formula; symmetry; functional; mean electron mass [m_e]
Rb4Sm3ScTe8; P-3m1; ML-r2SCAN+rVV10; 0.62
Ca3Zr2Si4N14; C2/c; ML-r2SCAN+U; 2.04
K2LaYS4; P2/m; ML-r2SCAN; 0.66
NaHfO(PO4); Cm; ML-r2SCAN; 1.04
LuTbCO; P63mc; ML-r2SCAN; 0.34
SeI; P-1; ML-r2SCAN+rVV10; 0.67
TaPtAl; F-43m; ML-r2SCAN; 0.250
CH8N3O3P; P2_1; ML-r2SCAN, without spin-orbit coupling, over all directions; 2.18
PbVO2(AsO4); P2_1/c; ML-r2SCAN; 7.0
Ra2MgAs2; Ibam; ML-r2SCAN+rVV10; 0.37
Mn2InCr3Se8; R-3m; ML-r2SCAN; 0.51
Se3H8O6P2Zn; P2_1/c; ML-r2SCAN+rVV10; 1.02
Gd7CdCl12; P1; ML-r2SCAN+rVV10; 7.8
CaVP2O7; P2_1/c; ML-r2SCAN+U; 0.58
SrSc2Se4; Cccm; ML-r2SCAN+rVV10; 0.59
C12H10Br2MnN2O6; P2_1/c; ML-r2SCAN+rVV10; 6.9
Ba2AsF; R3m; ML-r2SCAN; 0.50
Ca4BaS5; I4/mmm; ML-r2SCAN; 0.47
RbS2OsO8; C2/m; ML-r2SCAN; 12.3
Zn2PAt; I-42d; ML-r2SCAN+rVV10; 0.128
NaBrO4·F2O; C2/c; ML-r2SCAN; 1.99
BaAgScTe3; P2_1/m; ML-r2SCAN+rVV10; 0.49
Sr3LaSc4P3O6; P2_12_12_1; ML-r2SCAN; 1.18
ScAsSe3; R3m; ML-r2SCAN+rVV10; 0.50